Predictions of a model fitted to DFT for possibly hypothetical materials

Task: estimate the ML-r²SCAN result for Be$_2$GeON$_2$ (space group P6$_3$mc, no. 186).
Answer: electron Frohlich coupling 0.9